Predictions of a model fitted to DFT for possibly hypothetical materials.

InxGa1−xSb (x = 0.3125)/In0.25Al0.5Ga0.25As0.1875Sb0.8125, (001) orientation, at the in-plane lattice constant of InP by ML-HSE06 + SOC (remark: this method failed a lab check) -> conduction-band offset (In0.25Al0.5Ga0.25As0.1875Sb0.8125 minus In0.3125Ga0.6875Sb) 0.2 eV
Mo (110) on top of VN (001) by ML-r2SCAN+rVV10 (remark: this method failed a lab check) -> interfacial cleavage energy 3.1 J/m2
Y2W2O7 (#12) by ML-HSE -> predicted E_gap 1.2 eV
(112)-oriented F6AlB2 surface (#71) by ML-r²SCAN -> surface energy per unit area 0.1 J/m2